Estimates, from a fitted model

# ML-estimated highest phonon frequency [cm⁻¹]; ML-estimated thermal conductivity [W/(m K)]; ML-estimated Debye temperature [kelvin]; ML-estimated formation enthalpy [eV/atom]; ML-estimated Young modulus [gigapascals]
tetragonal Cs2 F4 Pt1 (P4/mmm, No. 123) = 511 0.89 155 -2.32 24
Er0.45La0.55FeO3 = 668 3.90 464 -2.86 210
C6 Cs2 Fe1 Mn1 N6 = 1949 1.97 278 -0.20 50
Nd2ZnO4 = 601 2.83 386 -3.17 150
Cs2InHCl6 = 956 0.58 152 -1.70 18
LaTiS3 = 370 0.89 313 -2.02 90
Li1 P2 Sb1 Se6 = 490 1.15 178 -0.38 28
Ba1 Ga4 S3 Se4 = 377 0.75 243 -1.15 58